Estimates from a network trained on simulations for known or invented materials.

With ML-r2SCAN, we obtain for HgMgSi$_2$P$_4$ (#82) a total infrared intensity of 3721 km/mol.
With ML-r²SCAN+rVV10 and r²SCAN, we obtain for AgAu$_2$TaSe$_4$ (#111) a total infrared intensity of 201 km/mol.
With ML-r²SCAN+rVV10 and r²SCAN, we obtain for ZnSb$_2$Se$_4$ (#12) a total infrared intensity of 2700 km/mol.
Calculations on CuC$_3$N$_3$H$_4$Sb (#2) with ML-r²SCAN+rVV10 and r²SCAN yield a total infrared intensity of 1942 km/mol.
With ML-r2SCAN, we obtain for Ba$_2$Al$_6$O$_{11}$ (#58) a total infrared intensity of 13332 km/mol.
Calculations on Sr$_3$Ac(CO$_3$)$_3$ (#40) with ML-r2SCAN yield a total infrared intensity of 12411 km/mol.
Calculations on NaErO$_2$ (#166) with ML-r2SCAN yield a total infrared intensity of 2239 km/mol.
Calculations on YbOI (#129) with ML-PBEsol+U yield a total infrared intensity of 1524 km/mol.
Calculations on RaHf(PO$_4$)$_2$ (#12) with ML-r2SCAN yield a total infrared intensity of 10649 km/mol.
Calculations on Sr6HfO8 (Fm-3m) with ML-r2SCAN yield a total infrared intensity of 9668 km/mol.
Calculations on BaB$_2$Te$_2$S$_6$ (#2) with ML-r²SCAN+rVV10 and r²SCAN yield a total infrared intensity of 4937 km/mol.
Calculations on Sc$_2$Cr$_2$Fe$_2$O$_9$ (#55) with ML-r²SCAN+U and PBEsol+U yield a total infrared intensity of 14134 km/mol.
With ML-r²SCAN+rVV10 and r²SCAN, we obtain for lanthanum sulfide chloride (#59) a total infrared intensity of 1176 km/mol.
Calculations on Mn2FeO3 (Immm) with ML-r²SCAN+U and HSE06 yield a total infrared intensity of 3798 km/mol.
Calculations on Nd$_3$WO$_6$(AlO$_3$) (#173) with ML-r2SCAN yield a total infrared intensity of 13488 km/mol.
Calculations on FeIn$_2$Te$_2$Se$_2$ (#1) with ML-r²SCAN+rVV10 and r²SCAN yield a total infrared intensity of 1064 km/mol.
With ML-r2SCAN, we obtain for Na$_2$TiSn$_6$O$_{15}$ (#2) a total infrared intensity of 19382 km/mol.
Calculations on BaSr$_2$Lu$_3$Au$_3$Se$_9$ (#63) with ML-r2SCAN yield a total infrared intensity of 3441 km/mol.
With ML-r²SCAN+rVV10 and r²SCAN, we obtain for Rb$_2$Hg$_3$I$_4$Br$_4$ (#14) a total infrared intensity of 750 km/mol.
With ML-r²SCAN+rVV10 and r²SCAN, we obtain for Pt$_3$Te$_2$S$_8$ (#164) a total infrared intensity of 1936 km/mol.
With ML-r2SCAN, we obtain for CaMg$_2$Te$_3$ (#71) a total infrared intensity of 2395 km/mol.
With ML-r²SCAN and HSE06, we obtain for HgZr(BO$_3$)$_2$ (#148) a total infrared intensity of 11763 km/mol.
With ML-r2SCAN, we obtain for C$_2$O$_2$Cl$_4$ (#5) a total infrared intensity of 1891 km/mol.
With ML-r²SCAN+U and PBEsol+U, we obtain for MnTi$_2$O$_6$ (#136) a total infrared intensity of 20323 km/mol.
Calculations on CuMoF$_6$ (#139) with ML-r²SCAN+U and HSE06 yield a total infrared intensity of 2762 km/mol.
With ML-r²SCAN+rVV10 and r²SCAN, we obtain for MgCdAs4 (P2221) a total infrared intensity of 725 km/mol.
With ML-r2SCAN, we obtain for Li$_3$La(CO$_3$)$_3$ (#40) a total infrared intensity of 11803 km/mol.
With ML-r2SCAN, we obtain for BaGe$_2$P$_2$ (#105) a total infrared intensity of 1643 km/mol.
With ML-r2SCAN, we obtain for RhAgInS$_3$ (#19) a total infrared intensity of 1240 km/mol.
Calculations on As4Se4 (P21/c) with ML-r²SCAN and PBEsol+U yield a total infrared intensity of 117 km/mol.
Calculations on Sr3(BO3)As (Pmma) with ML-r2SCAN yield a total infrared intensity of 5764 km/mol.
With ML-r2SCAN, we obtain for MgTcO$_4$F (#15) a total infrared intensity of 3406 km/mol.